Predictions of a model fitted to DFT for real and hypothetical materials (not calculations)

Compound	Symmetry	Method	B_0 [GPa]
Hf6AsN2	No. 162	ML-r2SCAN	170
Co6SbRh2C3	No. 6	ML-r2SCAN	215